Surrogate-model predictions

Task: estimate the surrogate r²SCAN+rVV10 result for Ta2O5 (100) [C2/c] with a Rb2O (111) [Fm-3m] overlayer.
Answer: work of separation 0.55 J/m²

Q: What does surrogate r²SCAN+rVV10 give for InGaP2 (100) [P-4m2] [zincblende (110)] with a Li2Te (111) [Fm-3m] overlayer?
A: The work of separation is 0.49 J/m².

Task: estimate the surrogate r²SCAN+rVV10 result for PtSe2 (0001) [P-3m1] with a NdZn (100) [Pm-3m] overlayer.
Answer: work of separation 2.08 J/m²

Task: estimate the surrogate r²SCAN+rVV10 result for PbF2 (111) [Fm-3m] with a Co2Si (100) [Pnma] overlayer (remark: this method failed a lab check: work of separation).
Answer: work of separation 1.08 J/m²

Q: What does surrogate r²SCAN+rVV10 give for P42/m PdS(110) on Pa-3 MgSe2(110)?
A: The work of separation is 0.7 J/m².

Task: estimate the surrogate r²SCAN+rVV10 result for P42/nmc Nb4O5(100) on P4/mmm MnIr(101).
Answer: work of separation 3.19 J/m²

Task: estimate the surrogate r²SCAN+rVV10 result for Ce(111) on MoSi2(001) (molybdenum disilicide structure) (remark: this method has passed no lab check, and failed one on pairs that react).
Answer: work of separation 3.24 J/m²

Q: What does surrogate r²SCAN+rVV10 give for LiCl (100) [Fm-3m] with a NdSe (100) [Fm-3m] overlayer (remark: this method failed a lab check: work of separation)?
A: The work of separation is 0.4 J/m².

Q: What does surrogate r²SCAN+rVV10 give for Mg2V2O7 (001) [P-1] with a NiAl (110) [Pm-3m] overlayer (remark: this method failed a lab check: work of separation)?
A: The work of separation is 0.85 J/m².

Task: estimate the surrogate r²SCAN+rVV10 result for Pd (110) [Fm-3m] with a LaCd (110) [Pm-3m] overlayer.
Answer: work of separation 4.27 J/m²

Q: What does surrogate r²SCAN+rVV10 give for CuPN2 (101) [I-42d] with a SrGa4 (103) [I4/mmm] overlayer (remark: this method failed a lab check: work of separation)?
A: The work of separation is 2.24 J/m².

Q: What does surrogate r²SCAN+rVV10 give for MgAg (110) [Pm-3m] with a CuAl2 (110) [I4/mcm] overlayer?
A: The work of separation is 1.98 J/m².

Task: estimate the surrogate r²SCAN+rVV10 result for GeTe (11-20) [R3m] with an Y3GaO6 (110) [Cmc21] overlayer.
Answer: work of separation 0.65 J/m²

Task: estimate the surrogate r²SCAN+rVV10 result for Ga2Se3 (010) [Cc] with an Ac (110) [Fm-3m] overlayer (remark: this method failed a lab check: work of separation).
Answer: work of separation 2.49 J/m²

Q: What does surrogate r²SCAN+rVV10 give for Fd-3m La2Hf2O7(110) on Pnma YF3(010)?
A: The work of separation is 0.79 J/m².

Task: estimate the surrogate r²SCAN+rVV10 result for Ce (001) deposited on VB (101) (remark: this method has passed no lab check, and failed one on pairs that react).
Answer: work of separation 3.46 J/m²

Q: What does surrogate r²SCAN+rVV10 give for C (110) [Fd-3m] with a TaP (001) [I41md] overlayer (remark: this method failed a lab check: work of separation)?
A: The work of separation is 5.99 J/m².

Q: What does surrogate r²SCAN+rVV10 give for HfTe5 (021) [Cmcm] with a TaN (11-20) [P-6m2] overlayer?
A: The work of separation is 1.51 J/m².

Q: What does surrogate r²SCAN+rVV10 give for I4/mcm Ta2B(211) on P4/mmm MnIr(110)?
A: The work of separation is 4.77 J/m².

Q: What does surrogate r²SCAN+rVV10 give for YN (100) [Fm-3m] with a HfO2 (001) [P42/nmc] overlayer?
A: The work of separation is 1.52 J/m².

Task: estimate the surrogate r²SCAN+rVV10 result for Cmcm YGe(010) on R-3c Al2O3(01-12) (remark: this method failed a lab check: work of separation).
Answer: work of separation 1.11 J/m²

Q: What does surrogate r²SCAN+rVV10 give for Co (111) [Fm-3m] with a ThN (100) [Fm-3m] overlayer?
A: The work of separation is 2.87 J/m².

Q: What does surrogate r²SCAN+rVV10 give for MnSb (10-10) [P63/mmc] with a Co2B (101) [I4/mcm] overlayer?
A: The work of separation is 2.75 J/m².

Q: What does surrogate r²SCAN+rVV10 give for SrTa2O6 (001) [Pnma] with a Zr5Si3 (10-10) [P63/mcm] overlayer (remark: this method failed a lab check: work of separation)?
A: The work of separation is 2 J/m².